{"compound": "Sc2Ti5MoN8", "space_group": "Immm", "method": "ML-r2SCAN meta-GGA", "ω_p [eV]": 4.74}
{"compound": "CrLa6S2Te3", "space_group": "C2/m, No. 12", "method": "ML-r2SCAN+rVV10", "ω_p [eV]": 1.84}
{"compound": "Ga3GeRh2Sc2", "space_group": "Cm, No. 8", "method": "ML-r2SCAN meta-GGA", "ω_p [eV]": 4.32}
{"compound": "CoCuGa4Mg2", "space_group": "Amm2, No. 38", "method": "ML-r2SCAN meta-GGA", "ω_p [eV]": 4.53}
{"compound": "Bi3CuLa5", "space_group": "P63/mcm, No. 193", "method": "ML-r2SCAN+rVV10", "ω_p [eV]": 2.11}
{"compound": "Cr7Ni2Te3Se9", "space_group": "Cmmm", "method": "ML-r2SCAN+rVV10", "ω_p [eV]": 1.84}
{"compound": "Cu3S4Zr", "space_group": "P-43m, No. 215", "method": "ML-r2SCAN meta-GGA", "ω_p [eV]": 1.91}
{"compound": "AlPd3Sb3Si9", "space_group": "Pm-3m, No. 221", "method": "ML-r2SCAN meta-GGA", "ω_p [eV]": 3.02}
{"compound": "AgCr2Mg3Pt12", "space_group": "R3m, No. 160", "method": "ML-r2SCAN meta-GGA", "ω_p [eV]": 3.34}
{"compound": "AsSn4", "space_group": "I4/m, No. 87", "method": "ML-r2SCAN meta-GGA", "ω_p [eV]": 7.73}
{"compound": "As4C4S12Sc5Zr15", "space_group": "P4/mmm, No. 123", "method": "ML-r2SCAN meta-GGA", "ω_p [eV]": 3.49}
{"compound": "InIr2Sc4", "space_group": "R-3m, No. 166", "method": "ML-r2SCAN meta-GGA", "ω_p [eV]": 3.08}
{"compound": "Nb2Ta5Ti5", "space_group": "P-1, No. 2", "method": "ML-r2SCAN meta-GGA", "ω_p [eV]": 3.44}
{"compound": "CdPSb", "space_group": "P3m1, No. 156", "method": "ML-r2SCAN meta-GGA", "ω_p [eV]": 5.67}
{"compound": "BiS3Sb2Y6", "space_group": "C2/m, No. 12", "method": "ML-r2SCAN+rVV10", "ω_p [eV]": 3.36}
{"compound": "Co3Fe2Ir2Ni4V", "space_group": "R-3m, No. 166", "method": "ML-r2SCAN meta-GGA", "ω_p [eV]": 3.50}
{"compound": "CoSi2Zr6", "space_group": "P-62m, No. 189", "method": "ML-r2SCAN meta-GGA", "ω_p [eV]": 3.15}
{"compound": "Sc2Au2Zn", "space_group": "P4/mbm", "method": "ML-r2SCAN meta-GGA", "ω_p [eV]": 4.47}
{"compound": "MnVCo9Ru", "space_group": "P6222", "method": "ML-r2SCAN meta-GGA", "ω_p [eV]": 3.53}
{"compound": "YbAgSb", "space_group": "Pnma", "method": "ML-r2SCAN meta-GGA", "ω_p [eV]": 1.32}
{"compound": "PTe2Zr6", "space_group": "P-62m, No. 189", "method": "ML-r2SCAN meta-GGA", "ω_p [eV]": 2.32}
{"compound": "BeFe3", "space_group": "P4/mmm, No. 123", "method": "ML-r2SCAN meta-GGA", "ω_p [eV]": 5.81}
{"compound": "Ca3LaZnTe9", "space_group": "P-31m", "method": "ML-r2SCAN meta-GGA", "ω_p [eV]": 3.04}
{"compound": "Bi4CuRu3Y2", "space_group": "P-4m2, No. 115", "method": "ML-r2SCAN meta-GGA", "ω_p [eV]": 3.33}